# ML estimates for materials that may not exist

Formula & Symmetry & Theory & Cohesive energy [eV/atom] \\
\hline
SrGa2Te2S2 & No. 66 & ML-r²SCAN+rVV10 & 3.81 \\